Surrogate-model predictions

| crystal | functional | remark | interfacial work of separation [J/m²] |
|---|---|---|---|
| Sc(0001)/WC-terminated W2C(110) interface | ML-predicted r2SCAN+rVV10 | this method has passed no lab check, and failed one on pairs that react | 4.36 |
| tetragonal CuAlS2(101)/rhombohedral BaSnF6(11-20) interface | ML-predicted r2SCAN+rVV10 | - | 0.89 |
| Im-3m Mo(111) on R-3m RbPrSe2(0001) | ML-predicted r2SCAN+rVV10 | this method failed a lab check: work of separation | 0.55 |
| I41/amd HfSiO4(100) on F-43m AlSb(110) | ML-predicted r2SCAN+rVV10 | - | 1.2 |
| tetragonal HfO2(100)/cubic Ge(111) interface | ML-predicted r2SCAN+rVV10 | - | 1.16 |
| tetragonal IrO2(100)/hexagonal WC(10-10) interface | ML-predicted r2SCAN+rVV10 | - | 2.73 |
| orthorhombic Ni3B(010)/cubic VRh3(100) interface | ML-predicted r2SCAN+rVV10 | - | 5.44 |
| I41/amd WB(001) on P4/nmm CaHI(001) | ML-predicted r2SCAN+rVV10 | this method failed a lab check: work of separation | 0.25 |
| monoclinic MoO2(100)/cubic ZrIr3(111) interface | ML-predicted r2SCAN+rVV10 | - | 2.58 |
| orthorhombic Ru5Si3(100)/W(110) (Im-3m) interface | ML-predicted r2SCAN+rVV10 | - | 5.55 |
| tetragonal Mo3B2(110)/hexagonal Nb4AlC3(0001) interface | ML-predicted r2SCAN+rVV10 | - | 5.54 |
| orthorhombic SrNbO3(100)/monoclinic Nb2Se(100) interface | ML-predicted r2SCAN+rVV10 | - | 1.64 |